Surrogate-model predictions

We ran ML-predicted HSE06 hybrid DFT on Cu on Hf's site next to Si on O's site in monoclinic HfO2 (P21/c) (remark: shallow levels aren't counted) and found that its (+3/+2) thermodynamic transition level below the conduction band edge is 3.22 eV.
We ran estimated HSE06 hybrid DFT on the H–Al complex (H_i–Al_W) in 2H-WS2 (P63/mmc) and found that its complex binding energy for Al_W (q = -3) + H_i (q = +1) -> (Al_W–H_i) (q = -2) (isolated defects minus complex) is 2.04 eV.
When the Cu–Mo complex (Cu_i–Mo_Y) in cubic Y2O3 is calculated with ML-predicted HSE06 hybrid DFT (remark: shallow levels aren't counted), the (+2/+1) thermodynamic transition level above the valence band edge is 3.65 eV.
We ran ML-estimated HSE06 hybrid DFT on the Zr–Se complex (ZrB–SeN) in h-BN (P63/mmc) (remark: shallow levels aren't counted) and found that its (+2/+1) thermodynamic transition level above the valence band edge is 2.09 eV.